Estimates, from a fitted model

ML-estimated melting temperature [K2Na3BiTe4] = 1003 K
ML-estimated melting temperature [the praseodymium cadmium tin phosphide Pr2Cd7SnP8] = 1213 K
ML-estimated melting temperature [tetragonal intermetallic Co2Ga5 (P4/mbm)] = 708 K
ML-estimated melting temperature [intermetallic KSn2] = 777 K